Calculated results with some random noise added

Task: estimate the approximate HSE06 result for one Ge atom in place of a host Si atom adjacent to the Te-on-Si substitution in diamond cubic Si in Fd-3m.
Answer: pair binding energy at total charge +2 -0.01 eV

Task: estimate the approximate HSE06 result for beryllium at a gallium site next to lithium substituting for gallium in wurtzite GaN in P63mc.
Answer: defect-pair binding energy for Be_Ga(-1) + Li_Ga(-2) → Be_Ga–Li_Ga(-3) -0.88 eV

Task: estimate the approximate HSE06 result for the C monovacancy next to the C vacancy in 4H-SiC.
Answer: binding energy for E_F pinned at mid-gap 0.91 eV

Task: estimate the approximate HSE06 result for titanium substituting for zirconium beside a silicon atom occupying a zirconium site in monoclinic ZrO2 (remark: some electrons of Si_Zr–Ti_Zr(-3) may be the host's own; some electrons of Si_Zr(-2) may be the host's own).
Answer: pair binding energy (Si_Zr(-2) + Ti_Zr(-1) → Si_Zr–Ti_Zr(-3)) -0.21 eV

Q: What does approximate HSE06 give for the nearest-neighbour pair of the H interstitial and F at an interstitial site in monoclinic HfO2 in P21/c (remark: F_i–H_i can rearrange into a lower defect)?
A: The +1/0 ionization level above the VBM is 0.69 eV.

Q: What does approximate HSE06 give for an interstitial Cu atom in the first coordination shell of substitutional N on the O site in α-Al2O3 (remark: the host may rearrange around N_O–Cu_i(-2); the host may rearrange around Cu_i(-1))?
A: The energy gain upon N_O(-1) + Cu_i(-1) → N_O–Cu_i(-2) is 0.56 eV.

Task: estimate the approximate HSE06 result for substitutional Be on the B site with Al occupying one B site as its nearest neighbour in h-BN in P63/mmc.
Answer: energy of the 0/-1 transition above the valence band top 0.83 eV

Task: estimate the approximate HSE06 result for S on Ge's site next to Si on Ge's site in alpha-Ge.
Answer: binding energy of the complex formed via S_Ge(0) + Si_Ge(0) → S_Ge–Si_Ge(0) -0.19 eV

Q: What does approximate HSE06 give for the N_O substitutional defect immediately neighbouring a single Cu atom replacing Zn in wurtzite ZnO?
A: The stabilization energy of the pair in Cu_Zn(0) + N_O(-1) → Cu_Zn–N_O(-1) is 0.15 eV.

Q: What does approximate HSE06 give for the As_Si-P_Si complex in α-quartz SiO2 (remark: the host may rearrange around As_Si–P_Si(0); the host may rearrange around As_Si–P_Si(-2))?
A: The 0/-2 charge-state transition energy above the VBM is 6.42 eV.